Rb₂Ag₄S₃(100) slab in C2/m, from the bulk band edges / ML-DFT-HSE06 / ionization potential 3.33 eV
Sr₈Dy₃Zn₅As₃O₁₃(100) slab in P222₁, from the bulk band edges / ML-DFT-HSE06 (remark: 4f levels left out) / ionization potential 3.27 eV
CsGdSe₂(101̄1) slab in R3̄m, from the bulk band edges / ML-DFT-HSE06 / ionization potential 4.46 eV
Ba3Y(AlO3)3 in R-3, (10-11) surface, from the bulk band edges / ML-DFT-r2SCAN / ionization potential 5.46 eV
CaZn₂Se₃(010) slab in Cc, from the bulk band edges / ML-DFT-HSE06 / ionization potential 5.94 eV
titania(110) slab in Pbcn, from the bulk band edges / ML-DFT-r2SCAN / ionization potential 7.51 eV
La₃NS₃(101) slab in Pnma, from the bulk band edges / ML-DFT-r2SCAN / ionization potential 5.13 eV
Sc₃TeAs₇(001) slab in P1̄, from the bulk band edges / ML-DFT-r2SCAN / ionization potential 5.02 eV
AgAlP₂S₆(112) slab in C2, from the bulk band edges / ML-r²SCAN+rVV10 / ionization potential 6.04 eV
zinc(II) selenide(110) slab in F4̄3m, from the bulk band edges / ML-DFT-r2SCAN / ionization potential 5.93 eV
Mg₄AlInAsPN₈(101) slab in P1̄, from the bulk band edges / ML-DFT-r2SCAN / ionization potential 4.57 eV
RaZn₃S₄(100) slab in P4̄3m, from the bulk band edges / ML-DFT-r2SCAN / ionization potential 4.69 eV